Predictions of a model fitted to DFT for known or invented materials.

[ML-r²SCAN on a learned potential's paths] BaZrO3 (Pnma), O migration by the vacancy mechanism, charge: -2, path: the easiest: migration barrier = 0.60 eV
[ML-r²SCAN on a learned potential's paths] NbSi (P212121), Si migration by the vacancy mechanism, path: the easiest: migration barrier = 0.59 eV
[ML-r²SCAN on a learned potential's paths] Ti2S3 (R-3), S vacancy migration, path: the easiest: migration barrier = 1.79 eV
[ML-r²SCAN on a learned potential's paths] FeP12 (Im-3), P vacancy migration, path: the easiest: migration barrier = 0.91 eV
[ML-r²SCAN on a learned potential's paths] MoPd7 (P-6m2), Pd vacancy migration, path: the easiest: migration barrier = 0.94 eV
[ML-r²SCAN on a learned potential's paths] MgY2B10O19 (C2), Mg migration by the interstitial mechanism, charge: 2, path: the easiest: migration barrier = 1.55 eV
[ML-r²SCAN on a learned potential's paths] Ti3S4 (P63/m), S vacancy migration, path: the easiest: migration barrier = 2.11 eV
[ML-HSE06 on a learned potential's paths] RbHg5F11 (C2/m), migration of the Rb interstitial, ion charge: 1, path: the easiest: migration barrier = 0.45 eV
[ML-r²SCAN on a learned potential's paths] ordered Ca0.25Sr0.75ZrO3 (P4/mmm), Ca vacancy migration, ion charge: 2, path: the easiest: migration barrier = 2.71 eV
[ML-r²SCAN+rVV10 on a learned potential's paths] SiGe2O6 (Pc), O vacancy migration, ion charge: -2, path: the easiest: migration barrier = 0.98 eV
[ML-r²SCAN on a learned potential's paths] Li9La2As5 (P63mc), migration of the La interstitial, ion charge: 2, path: the easiest: migration barrier = 1.15 eV
[ML-r²SCAN on a learned potential's paths] MnSnO3 (R-3), O vacancy migration, ion charge: -2, path: the easiest: migration barrier = 0.82 eV
[ML-r²SCAN on a learned potential's paths] BaF2 (P42/mnm), F vacancy migration, ion charge: -1, path: the easiest: migration barrier = 0.20 eV
[ML-r²SCAN on a learned potential's paths] La3Ge2 (P4/mbm), La migration by the vacancy mechanism, path: the easiest: migration barrier = 0.79 eV
[ML-r²SCAN+U on a learned potential's paths] Bi3V16O32 (P1), vanadium vacancy migration, ion charge: 2, path: the easiest: migration barrier = 1.94 eV
[ML-HSE06 on a learned potential's paths] CdGeP2 (I-42d), Cd vacancy migration, ion charge: 2, path: the easiest: migration barrier = 0.89 eV
[ML-HSE06 on a learned potential's paths] Pr2Mo4O15 (P-1), O vacancy migration, ion charge: -2, path: the easiest: migration barrier = 0.79 eV
[ML-r²SCAN on a learned potential's paths] Ag2MgSnSe4 (I-42m), migration of the Ag interstitial, ion charge: 1, path: the easiest: migration barrier = 0.18 eV
[ML-r²SCAN on a learned potential's paths] Cs2LiAl3F12 (R-3m), F vacancy migration, ion charge: 2, path: the easiest: migration barrier = 0.38 eV
[ML-r²SCAN on a learned potential's paths] Zr2Ru5GaB2 (R3m), migration of the Ru interstitial, path: the easiest: migration barrier = 0.48 eV
[ML-r²SCAN on a learned potential's paths] WGe2 (Cmcm), migration of the Ge interstitial, path: the easiest: migration barrier = 0.54 eV
[ML-HSE06 on a learned potential's paths] Cu2CoSrS4 (I-42m), Cu vacancy migration, ion charge: 1, path: the easiest: migration barrier = 0.70 eV
[ML-r²SCAN on a learned potential's paths] CdNb2O6 (C2/c), O vacancy migration, ion charge: -2, path: the easiest: migration barrier = 0.75 eV
[ML-r²SCAN on a learned potential's paths] SiO2 (Pbcn), O vacancy migration, path: the easiest: migration barrier = 1.58 eV